Task: estimate the ML-DFT (PBEsol) result for orthorhombic LiCaPbInSe<sub>4</sub> (space group Imma).
Answer: heat of formation -1.02 eV atom⁻¹

Q: What does ML-DFT (r2SCAN) give for tetragonal Nb<sub>2</sub>TlSi<sub>2</sub>Sb<sub>2</sub> (space group I4/mmm)?
A: The modulus of elasticity in shear is 28.4 GPa.